- δ-NbN(100)/SiO2(100) (P41212) interface: ML-r²SCAN+rVV10 (remark: this method failed a lab check) work of interfacial separation 2.29 J/m2
- tetraarsenic trisulfide (As4S3) (space group Pnma), H interstitial (H_i): an ML model of the study of a defect (r²SCAN+rVV10, against HSE06's band edges) (remark: further charges may be stable) defect formation energy at mid-gap under the most favorable growth conditions 1.56 eV
- C7H5N3OS (space group P21/c): ML-r²SCAN average electron effective mass 5.3 m_e
- a-Bi2O3-Nb2O5-TiO2 (molar ratio 28.2:24.4:47.3): ML-r²SCAN+rVV10 (remark: a learned potential made the glass) formation energy relative to the pure elements -2.55 eV atom⁻¹
- Cd(0001)/BaF2(110) (fluorite type): ML-r²SCAN+rVV10 with HSE06 band edges n-type Schottky barrier height 3.46 eV
- Mg8Cd2SeS9 (space group P3m1): ML-r²SCAN high-frequency relative permittivity 4.21
- ZnB2H8 (100) surface (space group I4122), from the bulk band edges: ML-r²SCAN VBM depth below vacuum 7.87 eV
- Sc2Pt4PdAl (space group P-3m1), (10-12) surface: ML-r²SCAN electron work function 4.25 eV
- film of W3Bi on amorphous ZrO2, with 2 interfacial O atoms per nm²: ML-r²SCAN (remark: a learned potential made the glass) ideal work of separation with unrelaxed surfaces 1.39 J/m2
- VPd2 on InGaP2(001): ML-r²SCAN interfacial energy γ -0.05 J/m2
- largely disordered Ta3Ca on amorphous HfO2 with 2 O/nm² between them: ML-r²SCAN (remark: a learned potential made the glass) ideal work of separation with unrelaxed surfaces 3.74 J/m2
- Zn0.1875Cd0.8125Se0.5625Te0.4375/In0.875Ga0.125As on GaSb(001): ML-HSE06 with spin–orbit coupling (remark: this method failed a lab check) conduction band step from Zn0.1875Cd0.8125Se0.5625Te0.4375 to In0.875Ga0.125As -0.62 eV